ML estimates (not simulated directly)

cubic MgTiRhPt (F$\bar{4}$3m, cubic) by ML-r2SCAN -> E$_f$ -0.83 eV/atom
NbPd$_3$ on a 3C-SiC (110) substrate by ML-r2SCAN -> interfacial energy per unit area (γ$_{int}$) 1.79 J/m2
MgMn6GaGe5 (Cm) by ML-r2SCAN -> estimated E$_g$ 0.00 eV
junction between In$_{0.0625}$Al$_{0.9375}$As$_{0.0625}$P$_{0.9375}$ and In$_{0.5}$Al$_{0.25}$Ga$_{0.25}$P (substrate: GaAs(001)) by ML-HSE06+SOC (remark: this method failed a lab check) -> electron barrier from In$_{0.0625}$Al$_{0.9375}$As$_{0.0625}$P$_{0.9375}$ into In$_{0.5}$Al$_{0.25}$Ga$_{0.25}$P 0.50 eV